Estimates, from a fitted model

Columns: ML-estimated band gap [eV]; ML-estimated hardness [GPa]
Ba₃Sn₁.₀₉Bi₁.₉₁Se₈ is 0.96 1.49
Zn₀.₉Sr₀.₁Se is 2.57 1.62
Cs₀.₀₁K₀.₉₉SmGeSe₄ is 2.22 1.98
Y₄Hg₃Mo₄I₂O₁₆ is 2.29 4.96
Eu₂CdSeO₆ is 2.66 5.9
Sn₀.₇₇Al₀.₂₃O₂ is 4.19 13.2
NaCaAs is 1.45 2.86
Zn₀.₃₅Mg₀.₆₅Ga₂O₄ is 4.91 12.7
La₄Ni(SbSe₅)₂ is 0.80 2.58
Lu₀.₆Yb₀.₄VO₄ is 3.62 8.2
Ce₀.₉₅Tb₀.₀₅ClO is 3.06 4.07
Te₂As₂Se is 0.73 1.33
Rb₂Tb₂Sb₂S₉ is 2.07 1.66
CdIn2SnSe6 is 1.62 1.86
AlP0.1Sb0.9 is 1.61 4.29
GeP₂H₁₆Eu₆N₂ is 1.63 3.25